Compound	Symmetry	Theory	Unscreened plasma energy of the conduction electrons [eV]
monoclinic Ba-Ag-Al compound Ba2AgAl2	#12	ML-DFT (r2SCAN)	2.27
tetragonal Mg-Hf-Rh compound MgHfRh2	#123	ML-DFT (r2SCAN)	3.16
tetragonal Sr2V3Ga3Sb10Pd40	#82	ML-DFT (r2SCAN)	2.24
Zr4NbSi2B	P-1	ML-DFT (r2SCAN)	3.25
orthorhombic Ca3Zn3Ge2 (calcium zinc germanide)	#63	ML-DFT (r2SCAN)	2.78
tetragonal Ca-Sc-In-Ni compound CaSc2InNi4	#123	ML-DFT (r2SCAN)	4.83
orthorhombic Ti-Nb-Au compound TiNb6Au	#65	ML-DFT (r2SCAN)	4.62
tetragonal ZrTi2ZnC (zirconium titanium zinc carbide)	#123	ML-DFT (r2SCAN)	2.47
tetragonal Sc-Hf-In compound ScHf4In5	#123	ML-DFT (r2SCAN)	4.70
EuCu5	P6/mmm	ML-DFT (r2SCAN)	5.21
rhombohedral Cr2RuC (chromium ruthenium carbide)	#160	ML-DFT (r2SCAN)	3.51
orthorhombic Ba-Au-Ga compound Ba2AuGa3	#44	ML-DFT (r2SCAN)	3.07